Ag2IrF6 (space group P4_2/mnm); ML-hybrid DFT (HSE06); predicted VBM–CBM gap 1.83 eV
TmN (100)/CaMoO4 (001); ML-r2SCAN+rVV10 with HSE06 band edges (remark: 4f levels left out); hole barrier from TmN into CaMoO4 4.10 eV
Ca6Mg5NiPdAu11 (space group P-6m2), (0001) surface; ML-DFT (PBEsol); surface energy σ 0.85 J m⁻²
Ba2Al6Ga3 (space group P-62m); ML-DFT (r2SCAN); Drude plasma energy ħΩ_p 3.30 eV
Ta5Ge6W5C2 (space group P-1); ML-DFT (r2SCAN); compression modulus 224 GPa
LaLu0.75Al0.25O3/BaSnO3 heterojunction on a (001) SrZr0.25Sn0.75O3 substrate; an ML model of a dielectric-dependent hybrid with spin–orbit coupling (remark: this method failed a lab check); electron barrier from LaAl0.25Lu0.75O3 into BaSnO3 -3.98 eV
Y4CrCo3Ge4(10-11) (space group P-6m2); ML-DFT (r2SCAN); WF 3.33 eV
interface between crystalline W3ZrN4 and amorphous HfO2, interfacial oxygen 7 nm⁻²; ML-DFT (r2SCAN) (remark: a learned potential made the glass; this method failed a lab check); eWF 4.81 eV
Ba5Mg4Sb4 (space group I4/m); ML-hybrid DFT (HSE06); predicted VBM–CBM gap 0.00 eV
interface between crystalline Sr3YN4 and amorphous HfO2, interfacial oxygen 4.5 nm⁻²; ML-DFT (r2SCAN) (remark: a learned potential made the glass; this method failed a lab check); eWF 3.75 eV
Ti2TaC3(10-11) (space group P-3m1); ML-DFT (r2SCAN); WF 3.57 eV
trisodium arsenide (Na3As) (space group Fm-3m), at 300 K; ML-DFT (r2SCAN); monoisotopic lattice thermal conductivity 1.11 W m⁻¹ K⁻¹
Ge2RhIr6 (space group C2/m); ML-DFT (r2SCAN); heat of formation -0.08 eV atom⁻¹
Cu3ZnO4 (space group P-4m2); ML-DFT (r2SCAN); clamped-ion dielectric permittivity ε(∞) 6.45
Be3Mn(PO4)4 (space group P2/m); ML-hybrid DFT (HSE06); average electron effective mass 7.6 m₀
interface between amorphous Si0.8Nd0.2O1.9 and 4H-SiC; ML-r2SCAN with hybrid band edges (remark: a learned potential made the glass; this method failed a lab check; 4f levels left out); conduction band offset (CBO, barrier for electrons) 2.43 eV
Ba2CuCdO4 (space group P4/mmm); ML-r2SCAN and HSE06; clamped-ion dielectric permittivity ε(∞) 4.55
crystalline W3ZrN4 on amorphous ZrO2; ML-DFT (r2SCAN) (remark: a learned potential made the glass; this method failed a lab check); eWF 4.24 eV
In2Si2O7 (110)/Si (111), coincidence cell 2; ML-r2SCAN+rVV10 with HSE06 band edges; hole barrier from In2Si2O7 into Si -3.82 eV
NiAl (110)/InS (010); ML-r2SCAN+rVV10 with HSE06 band edges (remark: this method failed a lab check); n-type Schottky barrier 0.73 eV
Hf3O2S4 (space group C2/m), neutral Hf vacancy, Hf-rich; ML-DFT (r2SCAN); E_form 9.73 eV
KF (100) on top of YMg (111); ML-r2SCAN+rVV10 (remark: this method failed a lab check); ideal work of separation (W_sep) 0.78 J m⁻²
SrPd9Au3 (space group C2/m); ML-DFT (r2SCAN); predicted VBM–CBM gap 0.00 eV
interface between Ba3Ta and amorphous ZrO2; ML-DFT (r2SCAN) (remark: a learned potential made the glass; this method failed a lab check); eWF 3.54 eV